Surrogate-model predictions

4H-SiC [P63mc], vacancy of C next to interstitial Cl | ML-HSE06 (remark: shallow levels aren't counted) | double donor level (+2/+1) below E_c: 2.22 eV